Machine-learning estimates, not calculations

When the Ge–Ga complex (Ge_Hf–Ga_Zr) in hafnium zirconate (space group Pc) (ordered mixed crystal) is calculated with ML-estimated hybrid DFT (HSE06) (remark: shallow levels aren't counted), the E(−/3−) - E_VBM is 4.35 eV.

When the Sn–Hf complex (Sn_Ga–Hf_Ga) in cubic gallium monoarsenide is calculated with estimated hybrid DFT (HSE06) (remark: shallow levels aren't counted), the E(2+/0) - E_VBM is 1.34 eV.

When the vacancy–Y complex (V_Al–Y_Al) in θ-aluminum(III) oxide (space group C2/m) is calculated with ML-hybrid DFT (HSE06) (remark: shallow levels aren't counted), the E(2+/+) - E_VBM is 0.45 eV.

When La on Zr's site next to a vacancy of Zr in monoclinic ZrO2 (space group P21/c) is calculated with ML-estimated hybrid DFT (HSE06) (remark: shallow levels aren't counted), the E(0/−) - E_VBM is 1.17 eV.

When the Si–Mn complex (Si_Ga–Mn_Ga) in beta-gallium sesquioxide is calculated with surrogate hybrid DFT (HSE06) (remark: shallow levels aren't counted), the E(3+/2+) - E_VBM is 0.27 eV.

We ran estimated hybrid DFT (HSE06) on the Mo–As complex (Mo_In–As_In) in c-diindium trioxide (remark: shallow levels aren't counted) and found that its E(5+/4+) - E_VBM is 1.05 eV.

When a vacancy of O next to interstitial Be in ceria (CeO2) (space group Fm-3m) is calculated with ML-predicted hybrid DFT (HSE06) (remark: shallow levels aren't counted), the E(2+/+) - E_VBM is 3.28 eV.

We ran ML-estimated hybrid DFT (HSE06) on the Zn–Ge complex (Zn_i–Ge_Zn) in wurtzite zinc monoxide (remark: shallow levels aren't counted) and found that its E(2+/+) - E_VBM is 2.24 eV.

When As on Al's site next to a vacancy of N in wurtzite AlN (space group P63mc) is calculated with ML-predicted hybrid DFT (HSE06) (remark: shallow levels aren't counted), the E(0/−) - E_VBM is 3.96 eV.

When the Fe–W complex (Fe_i–W_Hf) in ferroelectric orthorhombic hafnium(IV) oxide is calculated with ML-hybrid DFT (HSE06) (remark: shallow levels aren't counted), the E(3+/2+) - E_VBM is 2.68 eV.

We ran ML-hybrid DFT (HSE06) on the P–Ba complex (P_N–Ba_Ga) in hexagonal gallium mononitride (remark: shallow levels aren't counted) and found that its E(0/−) - E_VBM is 1.47 eV.

When N on C's site next to Pt on C's site in 4H-SiC (space group P63mc) is calculated with ML-hybrid DFT (HSE06) (remark: shallow levels aren't counted), the E(3+/2+) - E_VBM is 0.3 eV.

We ran surrogate hybrid DFT (HSE06) on the Sn–Sc complex (Sn_Si–Sc_Si) in α-quartz silicon(IV) oxide (space group P3221) (remark: shallow levels aren't counted) and found that its E(+/0) - E_VBM is 0.49 eV.

We ran surrogate hybrid DFT (HSE06) on Ga on C's site next to interstitial Cr in C (space group Fd-3m) (remark: shallow levels aren't counted) and found that its E(+/0) - E_VBM is 3.04 eV.

When a vacancy of W next to interstitial Cl in 2H-WS2 (space group P63/mmc) is calculated with ML-predicted hybrid DFT (HSE06) (remark: shallow levels aren't counted), the E(0/−) - E_VBM is 0.33 eV.

When the S–Fe complex (S_O–Fe_La) in hexagonal lanthanum sesquioxide is calculated with ML-hybrid DFT (HSE06) (remark: shallow levels aren't counted), the E(8+/6+) - E_VBM is 0.37 eV.